Surrogate-model predictions

| Compound | Theory | Remark | Result |
|---|---|---|---|
| cubic PdCu3(111)/cubic Laves phase YPt2(111) interface | ML-r²SCAN+rVV10 | - | interface separation energy 3.4 J/m^2 |
| tetragonal VNi3(001)/orthorhombic Zr3AlN(021) interface | ML-r²SCAN+rVV10 | - | interface separation energy 4.45 J/m^2 |
| γ′-Cu3Al(100)/rhombohedral GaBO3(10-11) interface | ML-r²SCAN+rVV10 | this method failed a lab check: work of separation | interface separation energy 1.27 J/m^2 |
| cubic VN(100)/rhombohedral CdCN2(11-20) interface | ML-r²SCAN+rVV10 | this method failed a lab check: work of separation | interface separation energy 1.03 J/m^2 |
| β-Mo2N(001)/tetragonal NbTe4(100) interface | ML-r²SCAN+rVV10 | - | interface separation energy 1.67 J/m^2 |
| Ag(001) on ZnWO4(010) (wolframite structure) | ML-r²SCAN+rVV10 | this method failed a lab check: a work of adhesion's change between two substrates | work of interfacial separation per unit area 0.69 J/m^2 |
| hexagonal Be(0001)/hexagonal TiSe(10-10) interface | ML-r²SCAN+rVV10 | - | interface separation energy 1.19 J/m^2 |
| tetragonal BaZrN2(001)/tetragonal CuGaS2(110) interface | ML-r²SCAN+rVV10 | - | interface separation energy 0.61 J/m^2 |
| bcc Nb(110)/cubic LaMg(110) interface | ML-r²SCAN+rVV10 | - | interface separation energy 2.48 J/m^2 |
| monoclinic MgGeO3(11-1)/tetragonal Cs2HgO2(101) interface | ML-r²SCAN+rVV10 | - | interface separation energy 1.13 J/m^2 |
| rutile RuO2(110)/cubic Pd13Te3(100) interface | ML-r²SCAN+rVV10 | - | interface separation energy 2.04 J/m^2 |
| fcc Pt(100)/hexagonal Ru2B3(10-12) interface | ML-r²SCAN+rVV10 | - | interface separation energy 5.03 J/m^2 |
| tetragonal TaP(103)/rhombohedral SmSI(0001) interface | ML-r²SCAN+rVV10 | this method failed a lab check: work of separation | interface separation energy 0.23 J/m^2 |
| face-centered cubic Ag(110)/tetragonal ZnSnP2(110) interface | ML-r²SCAN+rVV10 | this method failed a lab check: work of separation | interface separation energy 1.47 J/m^2 |
| AgMg(110)/WB(110) stack | ML-r²SCAN+rVV10 | this method has passed no lab check, and failed one on pairs that react | work of interfacial separation per unit area 2.45 J/m^2 |
| cubic GaSb(100)/stannite Cu2CdSnTe4(001) interface | ML-r²SCAN+rVV10 | - | interface separation energy 1.24 J/m^2 |
| hexagonal MnTe(10-12)/tetragonal K2PdCl4(111) interface | ML-r²SCAN+rVV10 | - | interface separation energy 0.49 J/m^2 |
| hexagonal TlInS2(0001)/tetragonal Cu2ZnGeSe4(101) interface | ML-r²SCAN+rVV10 | - | interface separation energy 0.28 J/m^2 |
| P63/mmc Tm(10-11) on P21/c LaVO4(010) | ML-r²SCAN+rVV10 | this method failed a lab check: work of separation | interface separation energy 2.39 J/m^2 |
| bcc Nb(110)/cubic Ca3BiN(110) interface | ML-r²SCAN+rVV10 | this method failed a lab check: work of separation | interface separation energy 1.12 J/m^2 |
| cubic LaH2(110)/AlB2-type ThNi2(10-10) interface | ML-r²SCAN+rVV10 | - | interface separation energy 2.87 J/m^2 |
| loellingite FeAs2(001)/orthorhombic SrZnO2(001) interface | ML-r²SCAN+rVV10 | - | interface separation energy 1.56 J/m^2 |
| orthorhombic V2C(110)/orthorhombic CrSBr(001) interface | ML-r²SCAN+rVV10 | this method failed a lab check: work of separation | interface separation energy 0.85 J/m^2 |
| P4/mmm SrNb4O6(001) on P-3m1 Ni2In3(01-11) | ML-r²SCAN+rVV10 | - | interface separation energy 1.08 J/m^2 |